Values estimated by a neural network

Within ML-r2SCAN with HSE06 band edges, Sc on β-Ga2O3(100) (remark: this method failed a lab check) is found to have an Ec − EF at the interface of 0.06 eV.
O9Ta2Ti2 in Pmmn, orthorhombic was studied in ML-r2SCAN, where its electronic part of the relative permittivity (εel) equals 4.96.